Estimates only: a machine-learned model predicted what each named method would give, and no value below is a calculation or measurement. Some random noise has been added.

The ML-estimated r2SCAN prediction for the best-site segregation energy (interface minus semiconductor interior) of an extra Zr atom between lattice sites at the boundary between Si(001) and a film of amorphous In0.9P0.1O1.6 (remark: an idealized interface; a learned potential made the glass) is about -4.3 eV.
[ML-estimated r2SCAN] The segregation energy per dopant atom for an interface between amorphous Sn0.6Zn0.4O1.6 and Si(001) containing interstitial Ta (remark: an idealized interface; a learned potential made the glass) is -0.4 eV.
If you need the bulk-to-interface segregation energy for an interstitial Mn atom sitting between the Os film and the Si(111) surface (remark: an idealized interface), ML-estimated r2SCAN gives about -3.1 eV.
For reference, the ML-estimated r2SCAN segregation energy for one Mo atom in an interstitial position at the Si(001) face beneath a layer of Bi (remark: an idealized interface) is -0.5 eV.
Evaluating the segregation energy (best interface site versus semiconductor bulk, negative values favour pile-up) for Bi at a site normally held by Si at the interface of SiGe(001) with an overlayer of IrSi (MnP type) (remark: an idealized interface) with ML-estimated r2SCAN gives -1.0 eV.
ML-estimated r2SCAN puts the interfacial segregation energy for one Cr atom in an interstitial position at the interface of Si(001) with an overlayer of TaB2 (remark: an idealized interface) at -2.1 eV.
ML-estimated r2SCAN | a single Au interstitial at the interface of Ge(001) with an overlayer of Yb3Ge5 (AlB2 type with ordered vacancies) (remark: an idealized interface) | best-site segregation energy (interface minus semiconductor interior) | -3.14 eV
According to ML-estimated r2SCAN, the segregation energy (final minus initial energy as the dopant leaves the semiconductor interior for the best interface site) for one Al atom in an interstitial position at the interface that Si(001) forms with Pt5Ga3 (remark: an idealized interface) equals about -2.5 eV.
The segregation energy per dopant atom obtained with ML-estimated r2SCAN for an interface between amorphous Ta0.6Si0.4O2.3 and Si(001) containing N at a site normally held by Si (remark: an idealized interface; a learned potential made the glass) is about -1.46 eV.
Estimated segregation energy (dopant energy at the best interface site minus that inside the semiconductor) for Be on the Si sublattice at an interface site in the Y2Au/Si(001) stack (remark: an idealized interface) (ML-estimated r2SCAN): -2.0 eV.
For one Nb atom in an interstitial position at the Si(001) face beneath a layer of Pt2Ge (Fe2P type) (remark: an idealized interface), the ML-estimated r2SCAN segregation energy per atom (most stable interface position minus a position inside the semiconductor) is about -2.7 eV.
With the ML-estimated r2SCAN functional, the segregation energy (energy change on moving the dopant from inside the semiconductor to its most stable interface site) for a substitutional S atom at the plane of contact between V3Ge and Si(110) (remark: an idealized interface) works out to -2.8 eV.
The table lists the ML-estimated r2SCAN best-site segregation energy for As on a host lattice site at the plane of contact between YGa (relaxed from COD 2310244) and Si(111) (remark: an idealized interface) as -2.4 eV.
We consider substitutional Zn on the Si site at the interface of SiGe(001) with an overlayer of MoB (relaxed from COD 9008953) (remark: an idealized interface), for which the ML-estimated r2SCAN interfacial segregation energy is -1.07 eV.
